Calculated results with some random noise added

Task: estimate the approximate HSE06 result for a single Mg atom replacing Hf next to substitutional Sc on the Hf site in HfO2 (space group Pca21).
Answer: transition level above valence band (-1/-3) 1.47 eV

Task: estimate the approximate HSE06 result for La at an Al site beside Ge replacing an Al atom in alpha-Al2O3 (space group R-3c) (remark: some electrons of Ge_Al–La_Al(-3) may be the host's own; some electrons of Ge_Al(-3) may be the host's own).
Answer: stabilization energy of the pair in Ge_Al(-3) + La_Al(0) → Ge_Al–La_Al(-3) 1.25 eV